Rough figures, taken from calculations and perturbed at random.

For Fm-3m PbF2(110) on Pbcn CaB2O4(001), the valence offset (film less substrate) expected from approximate r²SCAN+rVV10 with HSE06 band edges is -0.10 eV.
For reference, the approximate r²SCAN+rVV10 with HSE06 band edges valence offset (film less substrate) for a film of P-4m2 InGaAs2(001) [zincblende (100)] on I4/mcm RbN3(112) is 3.0 eV.
Estimated valence offset (film less substrate) for a film of C2/c BiO2(100) on Pmc21 AlGaN2(100) [wurtzite (11-20)] (approximate r²SCAN+rVV10 with HSE06 band edges): about -1.01 eV.
Entry for F-43m GaAs(110) on I-4 BAsO4(100): approximate r²SCAN+rVV10 with HSE06 band edges valence offset (film less substrate) = about 5.77 eV.
Method: approximate r²SCAN+rVV10 with HSE06 band edges; property: valence offset (film less substrate); structure: a film of Pnma BaI2(101) on R-3m Ge4As2Te7(0001); value: -1.6 eV.
